Estimated by a model fitted to DFT

With surrogate r²SCAN+rVV10, we obtain for Cr$_{3}$Si(110)/LuVO$_{4}$(100) (remark: this method failed a lab check: work of separation) an interfacial work of separation of 2.34 J/m2.